## BeTe2 (space group C2/c), Sb-on-Te substitution, at the chemical potential limit most favorable to the defect
ML-r2SCAN with HSE06 band edges results
remark: further charges may be stable
formation energy with Fermi level in mid gap: 0.90 eV